interface between CoRu and ZrO₂, with 2 interfacial O atoms per nm² by ML-r2SCAN meta-GGA (remark: a learned potential made the glass; this method failed a lab check) → effective work function 4.65 eV